Rough figures, taken from calculations and perturbed at random

[approximate HSE06] HfO2 [Pca21], Sr on Hf's site next to Ti on Hf's site (remark: the host may rearrange around Sr_Hf–Ti_Hf(+2); the host may rearrange around Sr_Hf–Ti_Hf(+1)): charge-state transition level (2+/+) referenced to the VBM = 0.68 eV